Estimates, from a fitted model

Each compound, then its ML-estimated static dielectric constant ε_s
Sr0.1Ba1.9HoNbCe0.018O6.036 is 39.8
RbY2PO6 is 11.6
Cs2NbCu2Br11 is 7.9
LaTa5O12 is 27.0
I4/mcm HN3 is 3.99
Yb3Ho3Zn3As2O15 is 14.0
GaSb0.85Ge0.15 is 16.8
K2Na4Zn2O5 is 8.8
LaAlSe3 is 17.9
CoCS3 is 9.4
ZnPr2MnO6 is 22.5
TbYO3 is 18.0
Li6Ba3B4O12 is 9.3
LiBrO3 is 6.6
Cs3YFe3F15 is 7.7
Al1.9In0.1S3 is 13.3
PRhO4 is 6.8
CoTeWO6 is 14.3
Eu2CaSnO6 is 16.9
SrHf0.7Ti0.3O3 is 48.2
Gd1.8La0.2Zr2O7 is 34.6
Cs2Ca3Se4O16 is 7.3
CdCuH8F4O4 is 5.7
Fm-3m Ba2AlTaO6 is 19.4
NaTeHO3 is 8.2
Pr2MnCoO6 is 18.1
KNa3Se4Pb is 10.7
Ti0.98Ga0.02O2 is 55
Sr3Os3PtO12 is 15.7
Ca4GdGa3O10 is 12.7
Pbcn NaTiNbO6 is 22.1
Sr2LaSbO6 is 17.8